Estimates, from a fitted model

Each compound, then its ML-estimated fundamental gap [eV]
Yb$_{2}$Sb$_{2}$Te$_{2}$Cl$_{2}$O$_{7}$ is 2.33
Zn4As2Se3 is 1.65
Li$_{2}$CdSn$_{3}$S$_{8}$ is 2.00
GaSb$_{0.66}$As$_{0.34}$ is 0.71
Na$_{0.03}$K$_{0.97}$ScSe$_{2}$O$_{6}$ is 5.26
LaAg$_{0.5}$Na$_{0.5}$OTe is 2.30
Hf$_{1.69}$Ti$_{0.31}$O$_{4}$ is 3.84
SbH$_{3}$SCl$_{6}$ is 3.24